Crystal & Space group & Theory & Average lattice thermal conductivity κL at room temperature without isotope scattering (Boltzmann transport equation, r2SCAN) [W/m-K] \\
\hline
C16H16N4O3 & P-1 & ML-r2SCAN+rVV10 & 1.6 \\